| compound | space group | theory | estimated energy gap [eV] |
|---|---|---|---|
| Ba21SrSb7As7P2 | R3, rhombohedral | ML-HSE06 hybrid DFT | 1.36 |
| Sr2BiGaTe5 | Cmc21 | ML-HSE06 hybrid DFT | 1.17 |
| Mg6AlIr2O12 | Pmm2, orthorhombic | ML-HSE06 hybrid DFT | 0.64 |
| ZnHfN3H6I3 | P1, triclinic | ML-HSE06 hybrid DFT | 3.67 |
| KSrTiTaO6 | P4mm, tetragonal | ML-HSE06 hybrid DFT | 3.27 |
| BaPbV2O7 | P21 | ML-HSE06 hybrid DFT | 4.40 |
| CsCr3Si2V6O24 | P-3 | ML-HSE06 hybrid DFT | 3.48 |
| Cr7S12 | P-1 | ML-HSE06 hybrid DFT | 0.00 |
| La2MgMnSe5 | Cmc2_1, orthorhombic | ML-HSE06 hybrid DFT | 1.75 |
| Ba2BeCl4F2 | Fddd, orthorhombic | ML-HSE06 hybrid DFT | 6.93 |
| C30H30O6S2 | C2 | ML-HSE06 hybrid DFT | 3.89 |
| AlHfSbO6 | P-31c | ML-HSE06 hybrid DFT | 5.12 |
| Rb2NaVI6 | C2/m, monoclinic | ML-HSE06 hybrid DFT | 1.82 |
| Na2Li2Cr3Te2Se3 | Amm2, orthorhombic | ML-HSE06 hybrid DFT | 0.49 |
| RhSn12Ge2TaO32 | Fmmm | ML-HSE06 hybrid DFT | 2.18 |
| SrCd4S5 | I-4, tetragonal | ML-G0W0 with spin-orbit coupling | 2.75 |
| TlSrSeCl | R3m, rhombohedral | ML-HSE06 hybrid DFT | 3.17 |
| RbVTeO5 | P-1, triclinic | ML-HSE06 hybrid DFT | 4.12 |
| Al3Si4Sb3 | P1, triclinic | ML-HSE06 with spin-orbit coupling | 0.95 |
| K6Li14O7 | Pmmm | ML-HSE06 hybrid DFT | 0.00 |
| HfAu4C4 | Pm, monoclinic | ML-HSE06 hybrid DFT | 0.00 |
| MnPd3O8 | R-3m, rhombohedral | ML-HSE06 hybrid DFT | 2.77 |
| Sn3U2S3 | R-3 | ML-DD-r2SCANH with spin-orbit coupling | 0.30 |
| AgAl5Te8 | F-43m | ML-HSE06 hybrid DFT | 0.78 |
| HgSO4 | F-43m | ML-DD-r2SCANH with spin-orbit coupling | 5.58 |
| Li2Mo2O7 | Pnma, orthorhombic | ML-GW (G0W0 from r2SCAN) | 5.87 |
| Ag8SiTe6 | Pmn21 | ML-HSE06 hybrid DFT | 0.93 |
| PtGe32Si31 | P-43m | ML-HSE06 hybrid DFT | 0.26 |
| VW3Se5S3 | R3m, rhombohedral | ML-HSE06 hybrid DFT | 0.11 |
| Sr2GdTa2BiO10 | P1 | ML-HSE06 hybrid DFT | 4.34 |
| C15H11F2NO | Cm, monoclinic | ML-HSE06 hybrid DFT | 3.98 |
| CaGa2Se4 | Fddd, orthorhombic | ML-HSE06 hybrid DFT | 3.10 |